Estimates from a network trained on simulations (not simulated directly)

ML-r2SCAN gives Ca<sub>7</sub>Mg<sub>7</sub>Ga<sub>2</sub> in #164 a Drude plasma energy ħΩ_p of 3.31 eV.
ML-r2SCAN gives C<sub>3</sub>PdAu<sub>2</sub> in #123 a Drude plasma energy ħΩ_p of 4.93 eV.